formula	symmetry	system	functional	remark	result
trigonal BaMg2Sb2(0001) grown on hexagonal MoTe2(0001)	-	-	ML-r2SCAN+rVV10	this method failed a lab check	work of separation 0.4 J/m²
popovite (Cu5O10As2)	-	-	ML-DFT-r2SCAN	without LO-TO splitting	top optical phonon 854 cm⁻¹
Se-Ge-As-Si-S glass (26 at.% Ge, 20 at.% As, 18 at.% Si and 5 at.% S, balance Se)	-	-	an ML model of a learned potential	-	density 4.0 g/cm³
hexagonal MoW2Se6	#187	Li in an interstitial position	ML-DFT-HSE06	further charges may be stable	transition level above valence band (+1/0) 1.4 eV